Estimates, from a fitted model

# ML-estimated elastic stiffness constant C13 [gigapascals]; ML-estimated bulk modulus [GPa]; ML-estimated heat of formation [eV per atom]; ML-estimated volume per atom [Å³]; ML-estimated highest phonon frequency [cm⁻¹]
SeGe2 [P63/mmc] 14.2, 35.7, -0.20, 23.1, 277
Sn0.01Bi0.99 24.8, 34.1, 0.00, 34.7, 97.4
YbO4 35.3, 65, -1.89, 12.71, 1027
CdSn2Sb2O10 126, 181, -1.76, 11.92, 808
B2PrSiSc2 42.2, 103, -0.72, 17.06, 601
Mn3.19Ga0.81 41.7, 110, -0.15, 13.29, 273
AsH5 3.08, 5.0, 0.14, 12.83, 2491